Calculated results with some random noise added

approximate HSE06 gives interstitial hydrogen next to interstitial hydrogen in rutile titania (remark: sensitive to the host's soft mode) a complex binding energy (Hᵢ⁰ + Hᵢ⁰ → (Hᵢ-Hᵢ)⁰, > 0 is attractive) of 0.17 eV.

approximate HSE06 predicts that Al on Si's site next to Mg on Si's site in alpha-quartz SiO2 in P3221 (remark: the host may rearrange around Al_Si–Mg_Si(+2); the host may rearrange around Mg_Si(+1); a lower state of Mg_Si(+1) may be missing) has a complex binding energy (E_F at the VBM, > 0 is attractive) of 2.02 eV.

approximate HSE06 gives zinc on the aluminum site next to zinc on the aluminum site in sapphire (aluminium oxide) a complex binding energy (neutral pair from neutral constituents, > 0 is attractive) of 0.54 eV.

approximate HSE06 predicts that scandium on the hafnium site next to yttrium on the hafnium site in baddeleyite-type hafnium dioxide has a complex binding energy (neutral pair from neutral constituents, > 0 is attractive) of 0.93 eV.

approximate HSE06 predicts that oxygen on the nitrogen site next to a native nitrogen interstitial in wurtzite gallium(III) nitride (remark: O_N–N_i(-2) has rearranged away from the named sites) has a complex binding energy (E_F at the CBM, > 0 is attractive) of 2.18 eV.

approximate HSE06 predicts that gallium on the zirconium site next to titanium on the zirconium site in monoclinic zirconium oxide in P2₁/c, no. 14 (remark: the host may rearrange around Ga_Zr–Ti_Zr(+1); the host may rearrange around Ga_Zr(+1)) has a complex binding energy (Ga_{Zr}¹⁺ + Ti_{Zr}⁰ → (Ga_{Zr}-Ti_{Zr})¹⁺, > 0 is attractive) of 0.17 eV.

approximate HSE06 gives Sb migration by the interstitial mechanism in AlN in P63mc (wurtzite, charge -1) (remark: r2SCAN's barrier changed by +0.52 eV from the smaller supercell to the larger, so it may not be converged in the cell's size) an E_mig within the (0 0 1) plane of 1.78 eV.

approximate r2SCAN gives vacancy-assisted diffusion of substitutional chlorine on sulfur sites in bulk 2H-tungsten disulphide (+1 charge state) (remark: At the highest saddle the closed shell isn't the lowest electronic state) a migration barrier at least along [1 0 0] of 3.41 eV.